Rough figures, taken from calculations and perturbed at random

Compound & Space group & System & Functional & Remark & Result \\
\hline
BN & - & -1 state of Au on interstitial sites, zinc-blende & approximate r2SCAN & - & kinetic barrier to long-range diffusion (in all three dimensions) 5.48 eV \\
zinc-blende ZnS & - & P_int with charge -1 & approximate r2SCAN & - & migration enthalpy (in all three dimensions) 1.56 eV \\
monoclinic HfO2 & - & Y at a site normally held by Hf directly beside one Ba atom in place of a host Hf atom & approximate HSE06 & Ba_Hf–Y_Hf(-1) has rearranged away from the named sites; the host may rearrange around Ba_Hf–Y_Hf(-1) & thermodynamic -1/-3 level above the valence band 2.18 eV \\
cuprite (Cu2O) & - & Zn on Cu's site next to a vacancy of O & approximate HSE06 & - & transition level above valence band (0/-1) 1.97 eV \\
orthorhombic Si2N2O & - & single N vacancy with Al substituting for Si as its nearest neighbour & approximate HSE06 & Al_Si–v_N can rearrange into a lower defect & E(-1/-2) − E_VBM 3.99 eV \\
4H-SiC & - & interstitial H atom directly beside the Ge_Si substitutional defect & approximate HSE06 & - & binding energy with the Fermi level at mid-gap 0.33 eV \\
alpha-Al2O3 & R-3c & C on the O sublattice and one C atom in place of a host O atom on neighbouring sites & approximate HSE06 & C_O–C_O(+8) may not be converged; the host may rearrange around C_O–C_O(+8); C_O(+4) may not be converged; a level of C_O–C_O may be missing & reaction energy gain for C_O(+4) + C_O(+4) → C_O–C_O(+8) -1.91 eV \\
cubic Y2O3 & Ia-3 & complex of Hf on the Y site and substitutional Zr on the Y sublattice & approximate HSE06 & - & binding energy (positive if they attract) (Hf_Y(0) + Zr_Y(0) → Hf_Y–Zr_Y(0)) 0.19 eV \\
Si & - & O_Si–V_Si complex in charge state -1, diamond-cubic, unpaired electrons: 1 & approximate r2SCAN & The program warned of excitonic_instability at the lowest form or on the highest hop, so an electronic state may not be the lowest; In HSE06 the form with 3 unpaired electrons is 0.09 eV lower, and its own barrier is 2.28 eV & migration barrier (in all three dimensions) 1.79 eV \\
zinc-blende GaP & - & V_Ga-V_P complex & approximate HSE06 & v_Ga can rearrange into a lower defect; v_P can rearrange into a lower defect & binding energy (positive if they attract) (v_Ga(0) + v_P(+2) → v_Ga–v_P(+2)) 2.34 eV \\
BeO & - & Zr on interstitial sites, q = +4, wurtzite & approximate HSE06 & In r2SCAN a form with the displaced host atom further from the guest, or the host further rearranged, lies up to 0.1 eV below the lowest compact form & migration barrier (in all three dimensions) 1.85 eV \\
wurtzite AlN & - & Zr substituting for Al immediately neighbouring Ti occupying one Al site & approximate HSE06 & - & 0/-1 thermodynamic level (from VBM) 4.84 eV \\
beta-Si3N4 & P63/m & nearest-neighbour configuration of the C_Si substitutional defect and Ti at a site normally held by Si & approximate HSE06 & - & transition level for -2/-3 relative to the VBM 4.63 eV \\
zinc-blende InP & F-43m & In vacancy beside substitutional Se on the P sublattice & approximate HSE06 & Se_P–v_In can rearrange into a lower defect; v_In can rearrange into a lower defect & binding energy (positive if they attract) (Se_P(+1) + v_In(-1) → Se_P–v_In(0)) 1.1 eV \\
α-quartz SiO2 & - & complex of F in place of one O atom and a Ge atom occupying a Si site & approximate HSE06 & the host may rearrange around F_O(0) & neutral-state association energy 1.11 eV \\
HfZrO4 & Pc & Sc on Hf's site next to Y on Zr's site, an ordered alloy & approximate HSE06 & the host may rearrange around Sc_Hf–Y_Zr(+2); the host may rearrange around Sc_Hf–Y_Zr(+1) & +2/+1 charge-state transition energy above the VBM -0.09 eV \\
rutile SnO2 & P42/mnm & complex of substitutional In on the Sn sublattice and the O vacancy & approximate HSE06 & at or just beyond a band edge in HSE06 & energy of the +1/-1 transition above the valence band top 2.46 eV \\
crystalline InGaZnO4, with Ga and Zn ordered in rows & - & N substituting for O directly beside Si at a site normally held by Ga & approximate HSE06 & - & +2/+1 level below the conduction band minimum 2.54 eV \\
quartz-type GeO2 & - & N on O's site next to Y on Ge's site & approximate HSE06 & N_O–Y_Ge can rearrange into a lower defect; the host may rearrange around N_O–Y_Ge(+1); Y_Ge can rearrange into a lower defect & energy released by the reaction N_O(+1) + Y_Ge(0) → N_O–Y_Ge(+1) 2.7 eV \\
rock-salt MgO & - & one F atom in place of a host O atom and one Ti atom in place of a host Mg atom side by side & approximate HSE06 & - & fixed-charge binding energy (q = +1) 0.4 eV \\
ZnTe & F-43m & vacancy left by a missing Te atom and P substituting for Te side by side & approximate HSE06 & the host may rearrange around P_Te–v_Te(-1); P_Te–v_Te can rearrange into a lower defect & E(+1/-1) − E_VBM 1.5 eV \\
alpha-SnO & P4/nmm & K replacing a Sn atom beside F in place of one O atom & approximate HSE06 & - & neutral-state association energy 1.44 eV \\
rutile TiO2 & - & diffusing Zn interstitials with charge +2 & approximate HSE06 & - & activation energy for migration (along [0 0 1]) 0.39 eV \\
ZnO & - & interstitial Fe atom, q = +3, wurtzite, unpaired electrons: 5 & approximate r2SCAN & In r2SCAN a form with the displaced host atom further from the guest, or the host further rearranged, lies up to 0.3 eV below the lowest compact form & hopping barrier for long-range diffusion (within the (0 0 1) plane) 1.24 eV \\